Learned estimates of DFT results for known or invented materials.

[ML-DFT (r2SCAN)] AuGe3 (space group Pmm2): plasmonic quality −ε1/ε2 at 633 nm = 0.39
[ML-DFT (r2SCAN)] Ag6PtZn (space group Amm2): plasmonic quality −ε1/ε2 at 633 nm = 1.85
[ML-DFT (r2SCAN)] Ga2IrNiV (space group I-4m2): plasmonic quality −ε1/ε2 at 633 nm = 0.03
[ML-DFT (r2SCAN)] Ac3Ba3NSn16 (space group Im-3m): plasmonic quality −ε1/ε2 at 633 nm = 0.46
[ML-DFT (r2SCAN)] Y2NiZn5 (space group C2/m): plasmonic quality −ε1/ε2 at 633 nm = 0.55
[ML-DFT (r2SCAN)] CaInMg2 (space group Cmcm): plasmonic quality −ε1/ε2 at 633 nm = 0.57
[ML-DFT (r2SCAN)] Al2InLa3Ni5Pd2Zn4 (space group R3): plasmonic quality −ε1/ε2 at 633 nm = 0.33
[ML-DFT (r2SCAN)] Al6B10MgSi2Y4 (space group P4/mmm): plasmonic quality −ε1/ε2 at 633 nm = 0.11
[ML-DFT (r2SCAN)] Al2Ge3Ir6Zn9 (space group Pmmn): plasmonic quality −ε1/ε2 at 633 nm = 0.02
[ML-DFT (r2SCAN)] AlRh4Ru5 (space group P4/mmm): plasmonic quality −ε1/ε2 at 633 nm = 0.69
[ML-DFT (r2SCAN)] IrMg5Rh4 (space group P4/mmm): plasmonic quality −ε1/ε2 at 633 nm = 0.60
[ML-r²SCAN+rVV10] NiGaTe4 (space group P2/m): plasmonic quality −ε1/ε2 at 633 nm = 0.34
[ML-DFT (r2SCAN)] SbSnZr (space group Fddd): plasmonic quality −ε1/ε2 at 633 nm = 0.00
[ML-DFT (r2SCAN)] MgTi2Zr (space group P4mm): plasmonic quality −ε1/ε2 at 633 nm = 0.24
[ML-DFT (r2SCAN)] Al3STh4 (space group I4/mmm): plasmonic quality −ε1/ε2 at 633 nm = 0.19
[ML-DFT (r2SCAN)] BaNdGa4Rh4 (space group I4/mmm): plasmonic quality −ε1/ε2 at 633 nm = 0.07
[ML-DFT (r2SCAN)] Al3Ba15La5SbSi16 (space group Immm): plasmonic quality −ε1/ε2 at 633 nm = 0.00
[ML-DFT (r2SCAN)] Co3GaPd11 (space group Imm2): plasmonic quality −ε1/ε2 at 633 nm = 0.47
[ML-DFT (r2SCAN)] In6Pd6Sr (space group Immm): plasmonic quality −ε1/ε2 at 633 nm = 0.44
[ML-DFT (r2SCAN)] Li5Rh (space group Cmmm): plasmonic quality −ε1/ε2 at 633 nm = 0.65
[ML-DFT (r2SCAN)] DyMg2Cu9 (space group P63/mmc): plasmonic quality −ε1/ε2 at 633 nm = 1.54
[ML-DFT (r2SCAN)] CrCu7 (space group Pcc2): plasmonic quality −ε1/ε2 at 633 nm = 0.65
[ML-DFT (r2SCAN)] BaCaPd2Zn2 (space group P-3m1): plasmonic quality −ε1/ε2 at 633 nm = 0.49
[ML-DFT (r2SCAN)] MgSn8Sr2 (space group P-43m): plasmonic quality −ε1/ε2 at 633 nm = 1.06